Machine-learning estimates for known or invented materials:

ML-r2SCAN+rVV10 run on Rh(001)–MgTiO₃(10−14) interface (remark: this method failed a lab check) finished: work of separation = 1.38 J/m²
ML-r2SCAN+rVV10 run on Al(111)–Pt-terminated PtCoO₂(0001) interface (remark: this method failed a lab check) finished: work of separation = 5.53 J/m²
ML-DFT-r2SCAN run on orthorhombic Zr₃Ni₅ [Cmcm, orthorhombic] finished: energy of formation = -0.42 eV/atom
ML-r2SCAN+rVV10 run on orthorhombic YMn₇FeCu₇H₁₁ [Pmn2₁, orthorhombic] finished: bulk modulus = 112 GPa